Approximate values from a learned model for materials that may not exist (not calculations)

## amorphous Si68Al32 oxynitride with 50% N
ML-r2SCAN results
remark: a learned potential made the glass
low-frequency dielectric constant: 7.6